Formula; Symmetry; Method; Remark; Result
In–W–N glass (43 at.% In, 34 at.% W and 23 at.% N); -; ML-r2SCAN; "a learned potential made the glass; the modulus is about 15% above a fully relaxed glass's"; elastic modulus (E) 81 GPa
Be2Cs2H12MgSi2; R-3m, no. 166; ML-r2SCAN; -; ε∞ (r2SCAN) 2.98
Al3Sr2 (131) surface; Fdd2, no. 43; ML-r2SCAN; -; surface energy per unit area 0.73 J m⁻²
InAs/InxAl1−xSb (x = 0.4375) heterojunction on In0.6875Al0.3125As(001); -; ML-HSE06 + SOC; this method failed a lab check; CBO (second layer relative to the first layer) 1.15 eV
amorphous Ta66Zr15Ti14Ga5 oxide; -; ML-r2SCAN; a learned potential made the glass; static dielectric constant 19.8
Cs2PbS2; P21/c, no. 14; ML-r2SCAN+rVV10; -; G 6.1 GPa
Lu2RuO5; C2/c; ML-r2SCAN; -; G 68 GPa
Cs4GeO4; P-1; ML-r2SCAN0; -; total (electronic + ionic) dielectric constant 9.4
interface between crystalline Zr3Hf and HfSiO4, with 7 interfacial O atoms per nm²; -; ML-r2SCAN; a learned potential made the glass; work of separation W_sep without relaxation 1.92 J m⁻²
Ba3CdNb2O9; P-3m1; ML-r2SCAN+U and HSE06; -; ε∞ 4.39
KBr (100)/B6As (10-11); -; ML-r2SCAN+rVV10 with HSE06 band edges; -; VBO (film relative to the substrate) -1.38 eV
TaNb3Mo; Cm; ML-r2SCAN; -; free-carrier plasma frequency 6.54 eV